We used a machine-learned model to estimate what the named method would give for every value below; these are not calculations or measurements. Some random noise has been added.

The ML-predicted r2SCAN result for the interfacial segregation energy (energy at the preferred interface site, taking the semiconductor interior as zero) of the TiAl2 (relaxed from COD 1528043)/Si(111) heterointerface hosting Sb substituting for Si (remark: an idealized interface) is -0.7 eV.
Result for an interface between HfGe and SiGe(001) containing In on the Si sublattice (remark: an idealized interface), ML-predicted r2SCAN level, dopant segregation energy: -0.5 eV.
Estimated bulk-to-interface segregation energy for one Hf atom in an interstitial position at the interface that Ge(001) forms with YGe (remark: an idealized interface) (ML-predicted r2SCAN): -2.3 eV.
For a system consisting of P substituting for Ge at the interface of Ge(111) with an overlayer of La (remark: an idealized interface), the ML-predicted r2SCAN segregation energy (final minus initial energy as the dopant leaves the semiconductor interior for the best interface site) is -3.18 eV.
ML-predicted r2SCAN predicts the interfacial segregation energy for TaRu on SiGe(001) with an interstitial Pt atom at the interface (remark: an idealized interface) to be -2.34 eV.
For the interfacial segregation energy for the Li_i defect at an interface site in the amorphous Ga2O3/Si3Ge(001) stack (remark: an idealized interface; a learned potential made the glass), the ML-predicted r2SCAN value is -2.6 eV.
Going by ML-predicted r2SCAN, the best-site segregation energy (interface minus semiconductor interior) for the Zr_i defect placed at the Zr2Si-on-SiGe(001) interface (remark: an idealized interface) should be -2.6 eV.
In the ML-predicted r2SCAN description of amorphous Ta0.8Zr0.2O2.4 on SiGe3(001) with Be on the Si sublattice at the interface (remark: an idealized interface; a learned potential made the glass), the segregation energy (negative when the best interface site is more stable than a site inside the semiconductor) is -1.1 eV.
For the Ni interstitial at the interface between Rh2Sb (relaxed from COD 7222905) and Si(001) (remark: an idealized interface), the ML-predicted r2SCAN segregation energy (minimum dopant energy over interface sites minus its energy within the semiconductor) is -1.5 eV.
In the ML-predicted r2SCAN description of the Yb3Si5 (AlB2 type with ordered vacancies)/SiGe(001) interface with one Se atom in place of a host Si atom (remark: an idealized interface), the segregation energy (energy change on moving the dopant from inside the semiconductor to its most stable interface site) is -3.14 eV.
Within ML-predicted r2SCAN, the segregation energy for the F interstitial at the Mo/Si(001) interface (remark: an idealized interface) comes to -1.06 eV.
For S substituting for Si at the Si(111) face beneath a layer of Rh (remark: an idealized interface), the bulk-to-interface transfer energy (dopant energy at the best interface site minus that in the semiconductor) at the ML-predicted r2SCAN level of theory is about -2.45 eV.
If you need the segregation energy (minimum dopant energy over interface sites minus its energy within the semiconductor) for the amorphous Sc0.8Y0.2O1.5/Si(001) interface with one Pd atom in an interstitial position (remark: an idealized interface; a learned potential made the glass), ML-predicted r2SCAN gives -0.1 eV.
The ML-predicted r2SCAN functional places the segregation energy (minimum dopant energy over interface sites minus its energy within the semiconductor) for an interstitial Ti atom where Pd meets Si(110) (remark: an idealized interface) at -1.7 eV.
